According to ML-r2SCAN+rVV10, NaTlBr4 in No. 63 has a me* of 0.50 m₀.

At the ML-r2SCAN+rVV10 level, a TiS2 contact to monolayer GaTe shows a Wad (unrelaxed) of 0.24 J/m^2.

According to ML-r2SCAN+U, CaMn3Sn2I8Cl4 in No. 13 has a me* of 1.18 m₀.

At the ML-r²SCAN level, Yb7Al5Ge8 in No. 12 shows a shear modulus of 48.3 GPa.

At the ML-HSE06 + SOC level, the In0.375Al0.625As0.9375Sb0.0625/Ga0.75Al0.25As heterojunction on a (001) GaP substrate (remark: this method failed a lab check) shows a CBO (second layer − the first layer) of 0.37 eV.

According to ML-r²SCAN, YCo2Sn2 in No. 11 has a plasma energy of 2.39 eV.

At the ML-r2SCAN with HSE06 band edges level, an interstitial dysprosium atom in kappa-aluminum(III) oxide (remark: further charges may be stable; 4f levels left out) shows a (1+/0) donor level above the valence band of 6.62 eV.

According to ML-r2SCAN+rVV10, amorphous Sb21In8P7Se64 (remark: a learned potential made the glass) has a mass per unit volume of 4.93 g/cc.

According to ML-r2SCAN+rVV10, ZrTe(11-20) (P-6m2) covered by CuSe2(010) (Pnnm) (remark: this method failed a lab check) has an interfacial work of separation of 1.83 J/m^2.

According to ML-HSE, PbMnF6 in R-3 has an ion-clamped dielectric constant of 2.79.

At the ML-r2SCAN+rVV10 level, the (100) facet of Cs4Ca4Dy4Te9Se3 in No. 63 shows a surface formation energy of 0.52 J/m^2.

According to ML-r2SCAN with HSE06 band edges, a silver interstitial in Ag3SbTe3 in No. 62 (in the growth that favours it most) (remark: further charges may be stable) has a defect formation energy E^f for a mid-gap Fermi level of 0.57 eV.

According to ML-r2SCAN with HSE06's shift, amorphous As14Ga6Ge4Te76 (remark: a learned potential made the glass; this method failed a lab check) has a predicted band gap energy by the Tauc method of 0.64 eV.

According to ML-r2SCAN, quasi-harmonic to first order, CaPtCu4 in No. 187 has a mean linear thermal expansion coefficient at room temperature from r2SCAN of 13.9 ppm/°C.

At the ML-r²SCAN level, a neutral vacancy on the calcium sublattice in Ca2PbO4 (dicalcium lead tetraoxide) in No. 227 (Ca-rich) shows an energy of formation of 10.17 eV.

At the ML-r²SCAN level, Co2Si on β-Ga2O3(010) shows an interface energy of 2.06 J/m^2.

At the ML-r²SCAN level, a-HfSiO4 covered by crystalline W3BiN4 (remark: a learned potential made the glass; this method failed a lab check) shows a Φm,eff of 4.70 eV.

According to ML-r2SCAN+U, C7H11NNiO8 in P-1 has a shear modulus of 13.9 GPa.

According to ML-r2SCAN+rVV10, the (011) facet of K2AgNbSe4 in No. 70 has a surface formation energy of 0.23 J/m^2.

At the ML-r2SCAN with hybrid band edges level, a-Ga0.8Sc0.2O1.5 deposited on monolayer WS2 (remark: a learned potential made the glass; this method failed a lab check) shows an electron tunneling barrier of 0.32 eV.

At the ML-r²SCAN level, the (110) facet of V3Al in No. 223 shows a r²SCAN adsorption energy of CO of -3.23 eV.

According to ML-r²SCAN, PrYB5Pd2N in No. 139 has a shear modulus of 92 GPa.

According to ML-r2SCAN+rVV10 with HSE06 band edges, CuCl(110) (F-43m) grown on BaPdS2(010) (Cmcm) has a VBO (film − the substrate) of -0.14 eV.

At the ML-HSE level, interstitial Mg in RbMgF3 in Pm-3m (remark: further charges may be stable) shows a (1+/0) donor level above the valence band of 8.29 eV.